compound; theory; remark; valence band step from the second layer to the first layer [eV]
KSb0.75Nb0.25O3/LaInO3 heterojunction, strained to La0.5Bi0.5Al0.75Sc0.25O3 (001); an ML model of a dielectric-dependent hybrid+SOC; this method failed a lab check; -0.98
β-AlIn0.25Ga0.75O3/β-Al1.5In0.5O3 on β-Al0.25Ga1.75O3(001); an ML model of a dielectric-dependent hybrid+SOC; this method failed a lab check; 0.11
β-Ga0.75Al1.25O3/β-Ga0.5Al1.5O3 heterojunction, strained to β-Al0.25Ga1.75O3 (001); an ML model of a dielectric-dependent hybrid+SOC; this method failed a lab check; 0.09
La0.5Y0.5Al0.25Sc0.75O3/PbZr0.25Ge0.75O3 on KTa0.5Nb0.5O3(001); an ML model of a dielectric-dependent hybrid+SOC; this method failed a lab check; -0.85
KNbO3/Pb0.5Ba0.5SnO3 heterojunction, strained to PbHfO3 (001); an ML model of a dielectric-dependent hybrid+SOC; this method failed a lab check; 0.33
β-AlGa0.75In0.25O3/β-Al0.75In0.5Ga0.75O3 heterojunction, strained to β-Ga2O3 (−201); an ML model of a dielectric-dependent hybrid+SOC; this method failed a lab check; -0.37
β-Al0.25In0.5Ga1.25O3/β-In0.5Al1.5O3 heterojunction, strained to β-Ga2O3 (010); an ML model of a dielectric-dependent hybrid+SOC; this method failed a lab check; 0.37
β-AlGaO3/β-AlGa0.75In0.25O3 heterojunction, strained to β-Al0.5In0.25Ga1.25O3 (001); an ML model of a dielectric-dependent hybrid+SOC; this method failed a lab check; 0.04